Properties predicted by machine learning for known or invented materials (not simulated directly)

At the ML-r2SCAN level, Mg₂IrPt₃ (R3̄m) shows an optical dielectric constant (imaginary part, 633 nm) of 25.
At the ML-r2SCAN level, Ca₃Pd₃Al (Cmcm) shows an optical dielectric constant (imaginary part, 633 nm) of 8.
At the ML-r2SCAN level, ZrVAs (P6̄2m) shows an optical dielectric constant (imaginary part, 633 nm) of 26.
At the ML-r2SCAN level, Nb₃SiC (Pm3̄m) shows an optical dielectric constant (imaginary part, 633 nm) of 24.
According to ML-r2SCAN, EuFe₄Al₈ (I4/mmm) has an optical dielectric constant (imaginary part, 633 nm) of 17.
According to ML-r2SCAN, Mg₄NiC₂Pb (P6̄m2) has an optical dielectric constant (imaginary part, 633 nm) of 13.
At the ML-r2SCAN level, Na₂Rh₂P (P4/mbm) shows an optical dielectric constant (imaginary part, 633 nm) of 14.
According to ML-r2SCAN, Fe13N10 (P-43m) has an optical dielectric constant (imaginary part, 633 nm) of 18.
At the ML-r2SCAN level, Ba₃Si₂Ge₂ (Immm) shows an optical dielectric constant (imaginary part, 633 nm) of 7.
According to ML-r2SCAN, Th₁₂Al₄CuNi₃ (C222₁) has an optical dielectric constant (imaginary part, 633 nm) of 28.
At the ML-r2SCAN level, NbMn3Ga2C2 (Cmcm) shows an optical dielectric constant (imaginary part, 633 nm) of 25.
At the ML-r2SCAN level, TmRh₂P₂ (I4/mmm) shows an optical dielectric constant (imaginary part, 633 nm) of 17.
According to ML-r2SCAN, TiNi6In (P4/mmm) has an optical dielectric constant (imaginary part, 633 nm) of 32.
At the ML-r2SCAN level, Yb₄BBr₂Cl₃ (C2/m) shows an optical dielectric constant (imaginary part, 633 nm) of 4.
At the ML-r2SCAN level, Sr₄Zn₈Ni₆Pd₃Pt₃ (P3m1) shows an optical dielectric constant (imaginary part, 633 nm) of 17.
At the ML-r2SCAN level, Sc₄RuPd (P4/mmm) shows an optical dielectric constant (imaginary part, 633 nm) of 14.